Surrogate-model predictions

With ML-HSE06, we obtain for the Re-on-Hf substitution immediately neighbouring the O vacancy in polar orthorhombic HfO2 (remark: shallow levels aren't counted) a transition level above valence band (+3/+1) of 3.34 eV.

Calculations on S on O's site next to Te on O's site in low quartz (SiO2) with ML-estimated HSE06 (remark: shallow levels aren't counted) yield an energy of the +2/+1 transition above the valence band top of 1.78 eV.

With ML-predicted HSE06, we obtain for Ti on Zr's site next to Y on Hf's site in Hf0.5Zr0.5O2 in hafnia's polar orthorhombic form, with Hf and Zr in alternate (001) planes (remark: shallow levels aren't counted) a thermodynamic -2/-3 level above the valence band of 5.33 eV.

Calculations on a complex of Sn replacing a C atom and the Si vacancy in 4H-SiC (space group P63mc) with estimated HSE06 (remark: shallow levels aren't counted) yield a transition level above valence band (-1/-2) of 2.42 eV.

With ML-HSE06, we obtain for the O_N-Mn_i complex in β-Si3N4 (remark: shallow levels aren't counted) a +1/0 ionization level above the VBM of 3.09 eV.

With ML-HSE06, we obtain for the Fe_Zr-Ti_Zr complex in monoclinic ZrO2 (space group P21/c) (remark: shallow levels aren't counted) a +3/+2 charge-state transition energy above the VBM of 0.11 eV.

With ML-HSE06, we obtain for the nearest-neighbour pair of a single Ta atom replacing Y and one Zn atom in place of a host Y atom in C-type Y2O3 (remark: shallow levels aren't counted) a ε(-1/-3) referenced to the valence band edge of 5.42 eV.

With estimated HSE06, we obtain for the Cu-on-Al substitution paired with a single Cr interstitial at nearest-neighbour distance in α-Al2O3 (remark: shallow levels aren't counted) a transition level above valence band (-1/-2) of 6.32 eV.